Estimates for ideal, clean interfaces

a Se (10-10)/CaPtF$_6$ (11-20) stack was studied in ML-r²SCAN+rVV10, where its work of separation per unit area equals 0.41 J/m². a Tm (10-10)/LaCuOS (001) stack was studied in ML-r²SCAN+rVV10 (remark: this method failed a lab check: work of separation), where its work of separation per unit area equals 3.02 J/m².